Actually the ML-estimated second-order elastic constant C11 of LiH2BrO4 is 33.3 GPa.

Actually the ML-estimated second-order elastic constant C11 of Zn0.96Cu0.04F2 is 132 GPa.